Estimated by a model fitted to DFT

1. YOF (yttrium oxyfluoride) (#166), N interstitial migration, rhombohedral, +1 charge state: estimated r2SCAN migration barrier 1.47 eV
2. zircon-type hafnium silicate, Ga-vacancy pair (GaHf–VSi): ML-estimated HSE06 (remark: shallow levels aren't counted) (-1/-2) CTL below the CBM 4.61 eV
3. MgO (magnesium oxide) (#225), Fe interstitial migration, rock-salt, +1 charge state: ML-predicted r2SCAN migration barrier 0.22 eV
4. BeO (P63mc), As migration by the interstitial mechanism, wurtzite, charge +1: ML-predicted r2SCAN migration barrier 1.22 eV
5. monoclinic gallium oxide, C-P pair (CO–PGa): surrogate HSE06 (remark: shallow levels aren't counted) (+1/0) CTL above the VBM 2.87 eV
6. c-silicon, Ag-Te pair (AgSi–TeSi): estimated HSE06 (remark: shallow levels aren't counted) (+2/+1) CTL below the CBM 1.11 eV
7. 2H-molybdenum disulfide, F-Li pair (FS–LiMo): ML-estimated HSE06 (remark: shallow levels aren't counted) (-1/-2) CTL below the CBM 0.76 eV
8. zinc blende ZnS, C-Te pair (CS–TeS): ML-HSE06 E<sub>bind</sub> for Fermi energy at the conduction band edge (energy cost of separating the pair) 0.35 eV